Estimates, from a fitted model

The accepted ML-estimated shear modulus of H₉C₇BrO is 3.8 GPa.

Thanks — so BaLi₉MnB₂N₇ has an ML-estimated band gap of 2.02 eV, right?

Example 2.3. Li₆HfS₅ has an ML-estimated formation enthalpy per atom of -1.5 eV per atom.

Yes — the room-temperature ML-estimated highest phonon frequency of ScTi₃P₀.₀₀₉₁O₀.₀₅N₀.₉₀₀₉ is 511 cm⁻¹.

If I recall correctly, I4/mcm RbPb₂F₅ has an ML-estimated thermal conductivity of 0.60 W/(m K).

The room-temperature ML-estimated band gap energy of Li₄SO₅ comes to 7.80 eV.

fwiw the ML-estimated band gap of Tl₀.₀₅Cu₂.₀₄Mo₁.₀₆Ge₀.₉₅Se₄ is 0.85 electron volts

The standard ML-estimated fundamental band gap of LiCdF₃ is 6.74 electronvolts.

The ML-estimated static relative permittivity of CeCoTaO₆ (Pnma) is close to 27.

Exercise 4. Use the fact that the ML-estimated modulus of compression of SrSb is 36.3 GPa.

Ag₂PdF₄: ML-estimated band-gap energy = 2.4 eV

The ML-estimated elastic constant C33 shown by B₂Mo₅Ge is 434 gigapascals.

Working with Ta2TiCdSb2? Remember its ML-estimated Young's modulus is 167 GPa.

Parameter used for CsAg₂DyS₃ — ML-estimated E_g: 1.99 electronvolts

For comparison, KLu(ZrO₃)₂ has an ML-estimated bulk modulus of 104 GPa.

Near room temperature, the ML-estimated Debye characteristic temperature of Ga4HfNb2 (I4/mmm) is 415 K.